This document contains no calculations or measurements, only machine-learned estimates of what each named method would give. Some random noise has been added.

Estimated r2SCAN | one Co atom in an interstitial position placed at the Nb3Ge-on-SiGe(110) interface (remark: an idealized interface) | bulk-to-interface segregation energy | -2.4 eV
The entry for substitutional Sn at the Ge(111) face beneath a layer of Nb3Ge (remark: an idealized interface) records the estimated r2SCAN interface segregation energy (referenced to the dopant inside the semiconductor, negative if the best interface site attracts it) as 0.2 eV.
Property: interfacial dopant segregation energy; system: substitutional C at the boundary between Ge(001) and a film of ZrGe (remark: an idealized interface); estimated r2SCAN value: -1.1 eV.
Property: bulk-to-interface segregation energy; system: an extra Zr atom between lattice sites at the interface between Tl and Ge(111) (remark: an idealized interface); estimated r2SCAN value: -1.90 eV.
Result for the Sc (hcp)/SiGe(110) heterointerface hosting one Te atom in place of a host Si atom (remark: an idealized interface), estimated r2SCAN level, interfacial segregation energy: -3.6 eV.
Checked the estimated r2SCAN interface segregation energy (lowest-energy interface site minus semiconductor bulk site) for one Zn atom in place of a host Si atom where Cd meets Si(001) (remark: an idealized interface) and got about -1.48 eV.
The estimated r2SCAN functional places the minimum segregation energy (interface minus semiconductor interior, at the most favourable site) for the Sc/SiGe(110) interface with one W atom in an interstitial position (remark: an idealized interface) at -1.65 eV.
Result for B substituting for Ge at the plane of contact between NiSi2 and Ge(111) (remark: an idealized interface), estimated r2SCAN level, dopant segregation energy (best interface site relative to the semiconductor interior, negative if the interface is preferred): 0.59 eV.
